Surrogate-model predictions

Calculations on a nearest-neighbor pair of Se replacing an O atom and F at an O site in beta-Ga2O3 with surrogate HSE06 (remark: shallow levels aren't counted) yield a thermodynamic charge transition level (+5/+3) from the valence band of 0.44 eV. Calculations on the +2 state of Zn_i in ZrO2 (tetragonal) with surrogate r2SCAN yield an energy barrier for diffusion (excluding formation) of 1.08 eV. Calculations on substitutional strontium on the aluminum sublattice next to an aluminum vacancy in θ-Al2O3 with estimated HSE06 yield a complex binding energy, Sr_Al(-1) + v_Al(0) → Sr_Al–v_Al(-1) of 1.66 eV. Calculations on the Cl-on-C substitution directly beside S on the C sublattice in 4H-SiC with ML-HSE06 (remark: shallow levels aren't counted) yield a +1/0 level relative to the VBM of 2.89 eV. Calculations on Sc on the Hf site next to W substituting for Hf in polar orthorhombic HfO2 with surrogate HSE06 (remark: shallow levels aren't counted) yield a transition level above valence band (+1/0) of 3.18 eV. Calculations on Pt migration by the interstitial mechanism in TiO2 in I41/amd (anatase, charge +4) with ML-estimated HSE06 yield a hopping barrier for long-range diffusion of 2.05 eV. Calculations on vanadium (V, which isn't a vacancy) on Si's site next to interstitial N in diamond cubic Si in Fd-3m with surrogate HSE06 yield a binding energy (positive if they attract) (Fermi level at the conduction band's bottom) of 1.11 eV. With ML-predicted HSE06, we obtain for Ge on La's site next to W on La's site in hexagonal La2O3 (remark: shallow levels aren't counted) a ε(+2/0) referenced to the valence band edge of 3.26 eV. Calculations on tellurium on the carbon site beside a Si_C substitution in C in Fd-3m with ML-HSE06 yield a binding energy (positive if they attract) (between neutral defects) of -0.88 eV. With estimated HSE06, we obtain for C on Si's site next to Re on Si's site in α-quartz SiO2 a complex binding energy for total charge -2 of 1.68 eV. With estimated r2SCAN, we obtain for Cl on the As site paired with a As vacancy carrying total charge +1 in zinc-blende GaAs a kinetic barrier to long-range diffusion of 2.57 eV. With ML-estimated HSE06, we obtain for Cl replacing a Se atom next to a Be atom at an interstitial site in zinc-blende ZnSe a binding energy (positive if they attract) (Fermi level at the conduction band's bottom) of 0.41 eV. With surrogate HSE06, we obtain for a complex of Na replacing an In atom and an O vacancy in InGaZnO4 in P2/m (an ordered alloy) a complex binding energy, Na_In(-2) + v_O(+2) → Na_In–v_O(0) of 1.68 eV. Calculations on a single Zr atom replacing Ga adjacent to one Ta atom in place of a host Ga atom in wurtzite GaN with estimated HSE06 yield a binding energy (positive if they attract) (between neutral defects) of 0.4 eV.